Surrogate-model predictions

We ran ML-r²SCAN+rVV10 on CrB-type NiB(010) grown on hexagonal SrCuAs(10-10) (remark: this method failed a lab check: work of separation) and found that its work of separation (WoS) is 1.58 J m-2.